Predictions of a model fitted to DFT for known or invented materials (not first-principles results).

- TbTiO3F (C2/m): ML-r2SCAN bulk modulus 139 GPa